Estimates, from a fitted model

For each compound: ML-estimated volume per atom V₀ [Å³]; ML-estimated formation enthalpy [eV/atom]; ML-estimated coefficient of thermal conductivity [W/mK]
Ba0.2Sr1.8Zn2Sb2O = 23.9, -1.3, 1.26
C11H34Cl7N3Pb2 = 11.23, -0.28, 1.03
BaCaSe2O6 = 16.34, -2.1, 1.53
As3Cd2Sr2 = 26.3, -0.9, 1.65
NaDyP4O12 = 12.84, -2.8, 1.98
MnNaSeO7 = 13.60, -1.1, 2.33
TaSi0.7Sn0.3As = 17.00, -0.47, 10.6
PrAu3Ge7 = 19.64, -0.27, 8.7
BaSbOF = 22.2, -2.7, 10.0
NdNiH3SO7 = 10.26, -1.9, 2.08
monoclinic SrSe0.98S0.02O4 (P21/c) = 14.49, -2.0, 2.34
orthorhombic KSmZnSe3 (Cmcm) = 27.9, -1.6, 1.21
Sn0.93Ru0.07O0.0021 = 25.9, -0.10, 14.7
Hf2NiH4S4N2 = 15.18, -0.9, 2.57
AlCr4O8 = 9.69, -2.6, 7.6
K4OsS4 = 28.1, -1.1, 1.37
BN4H8Br4 = 14.12, -0.39, 1.15
CuMn(CN)4 = 17.06, 0.23, 3.51
Cu3V4C4H20O12N2 = 9.04, -1.0, 1.76
Pr2ZnPtO6 (P21/c) = 12.44, -2.5, 2.59
Hg4SnSe6 = 27.4, -0.29, 0.61
GaTeBr7 = 34.7, -0.67, 0.58
Mn6Fe6Ag = 13.03, 0.01, 12.7
Fe3V2O8 = 11.16, -2.0, 4.21